Machine-learning estimates, not calculations

crystal & method & remark & work of separation W$_{sep}$ [J m⁻²] \\
\hline
P63/mcm Y5Si3(0001) on F-43m InP(111)A & estimated r²SCAN+rVV10 & this method failed a lab check: work of separation & 2.38 \\
monoclinic V$_2$O$_5$(001) deposited on trigonal La$_2$O$_2$S(0001) & estimated r²SCAN+rVV10 & - & 0.53 \\
tetragonal TiSb$_2$(110) deposited on cubic NaBr(100) & estimated r²SCAN+rVV10 & this method failed a lab check: work of separation & 0.28 \\
trigonal Ta$_2$C(0001) deposited on tetragonal BiOBr(001) & estimated r²SCAN+rVV10 & this method failed a lab check: work of separation & 0.74 \\
tetragonal Zr$_3$Si(100) deposited on orthorhombic antiperovskite Ba$_3$GeO(010) & estimated r²SCAN+rVV10 & this method failed a lab check: work of separation & 1.44 \\
Cmcm TiSi2(001) on P63/mmc Cd(10-10) & estimated r²SCAN+rVV10 & - & 1.51 \\
tetragonal CaHCl(001) deposited on monoclinic Bi$_2$Se$_3$O$_{10}$(110) & estimated r²SCAN+rVV10 & - & 0.32 \\
hcp Lu(0001) deposited on cubic CaSe(100) & estimated r²SCAN+rVV10 & this method failed a lab check: work of separation & 1.08 \\
CoAl(110) bonded to Sr-terminated orthorhombic perovskite-structured SrZrO$_3$(010) & estimated r²SCAN+rVV10 & this method failed a lab check: a work of adhesion's change between two substrates & 0.96 \\
hexagonal WC(10$\bar{1}$0) deposited on L21 Co$_2$FeAl(110) & estimated r²SCAN+rVV10 & - & 4.7 \\
rhombohedral Pt$_2$Te$_3$(0001) deposited on orthorhombic PdGe(011) & estimated r²SCAN+rVV10 & - & 0.82 \\
P63/mcm Hf5Ge3(10-11) on Fm-3m K2Te(110) & estimated r²SCAN+rVV10 & this method failed a lab check: work of separation & 0.91 \\
CrB-type TaB(010) deposited on rhombohedral MgPSe$_3$(0001) & estimated r²SCAN+rVV10 & this method failed a lab check: work of separation & 3.03 \\
I4/mmm Pt2Si(112) on Fm-3m TbTe(100) & estimated r²SCAN+rVV10 & - & 1.87 \\
cubic ScPd$_3$(111) deposited on hexagonal MoS$_2$(0001) & estimated r²SCAN+rVV10 & this method failed a lab check: work of separation & 1.36 \\
MoSi2-type TaNi$_2$(112) deposited on pyroxene-type BiGaO$_3$(100) & estimated r²SCAN+rVV10 & this method failed a lab check: work of separation & 2.72 \\